CaAs2O6 [P42/mnm], F on O's site / ML-r2SCAN with HSE06 band edges (remark: further charges may be stable) / (+1/0) donor level above the valence band: 2.58 eV
AuN₅Sc₄ [Cmcm] / ML-DFT (r2SCAN) / rigidity modulus: 103 GPa
cubic LaMg(111)/hexagonal BeO(0001)A / ML-r2SCAN+rVV10 (remark: this method failed a lab check) / work of separation: 1.88 J/m^2
TiSb₂ on top of ZnS(001) / ML-r2SCAN with HSE06 band edges (remark: this method failed a lab check) / n-type barrier height: 1.23 eV
2L-TiTeSe / ML-r2SCAN+rVV10 (remark: this method failed a lab check) / work of separation: 0.331 J/m^2
La2Nd2H [P4/mmm], La and Nd on each other's sites, charge: 0 / ML-r2SCAN+rVV10 / close anti-site pair energy: -0.05 eV
Bi₃LiO₆ [P2₁/c] / ML-DFT (r2SCAN) / effective mass of electrons: 1.41 m_0
digallium triselenide [Cc], Hᵢ center, under the most favorable growth conditions for the defect / ML-r2SCAN with HSE06 band edges (remark: further charges may be stable) / formation energy (EF = Eg/2): 1.31 eV
InIrSr₃ [P2₁/m] / ML-DFT (r2SCAN) / incompressibility: 28.6 GPa
Bi₃Sb₁₅Sc₂Se₃₀ [P2₁/m], neutral V_Se center, selenium-rich environment / ML-r2SCAN+rVV10 / formation energy E_f: 1.36 eV
a-Si₀.₄₆Zr₀.₃₃Ca₀.₁₅B₀.₀₆O₁.₈₂ / ML-r2SCAN+rVV10 (remark: a learned potential made the glass) / energy of formation: -3.23 eV per atom
single-layer GaTe contacted by Pd(100) / ML-r2SCAN+rVV10 with HSE06 band edges (remark: this method failed a lab check) / n-type barrier height: 0.98 eV